# Approximate values from a learned model for materials that may not exist

We ran ML-r2SCAN+rVV10 on MgZn2BeO4 (space group I-42m) (temperature: 300) and found that its Tr(κL)/3 of the isotopically pure material at 300 K (BTE, r2SCAN functional) is 30.2 W m⁻¹ K⁻¹.
We ran ML-r2SCAN+rVV10 on amorphous yttrium lanthanum hafnium silicon oxide (Y0.36La0.3Hf0.19Si0.15O1.67) (remark: a learned potential made the glass) and found that its material density is 6.01 g/cc.
When Cr on Mg's site in MgZn3Se4 (space group I-42m) is calculated with ML-DFT-HSE06 (remark: further charges may be stable), the (+/0) donor level above the valence band is 0.64 eV.
When a-Ge-Se-S (32 at.% Se and 24 at.% S, balance Ge) is calculated with ML-r2SCAN+rVV10 (remark: a learned potential made the glass), the Young's modulus E is 26.8 GPa.
We ran ML-r2SCAN+rVV10 on a learned potential's paths on diffusion of interstitial sulfur in As1 Au1 Pt1 S2 (space group Cmc21, No. 36) (path: the easiest) and found that its migration barrier Em is 0.60 eV.
When C7H7ClN2S (space group P-1, No. 2) is calculated with ML-r2SCAN+rVV10, the effective mass (holes) is 6.9 m₀.
When Au2 Ba1 Ni2 Pt2 Sn2 Zn1 (space group Imm2, No. 44) is calculated with ML-DFT-r2SCAN, the ΔEf is -0.41 eV atom⁻¹.
When a-As-Ge-Se (29 at.% Ge and 25 at.% Se, balance As) is calculated with ML-DFT-r2SCAN (remark: a learned potential made the glass), the εs is 16.2.
When amorphous Ge76Lu24 oxynitride with 22% N is calculated with ML-r2SCAN+rVV10 (remark: a learned potential made the glass), the material density is 5.73 g/cc.
We ran ML-r2SCAN+rVV10 on I4N2S2FSb (space group Pnma) and found that its predicted band gap is 1.39 eV.
When Cr1 O6 Sn1 Sr1 (space group P42nm, No. 102) (at 300 K) is calculated with ML-r2SCAN+U, the lattice thermal conductivity κ_pure of isotopically pure material is 3.03 W m⁻¹ K⁻¹.
We ran ML-DFT-r2SCAN on Hf3Sr in contact with a-HfO2, with 2 O/nm² at the interface (remark: a learned potential made the glass; this method failed a lab check) and found that its WF_eff is 3.29 eV.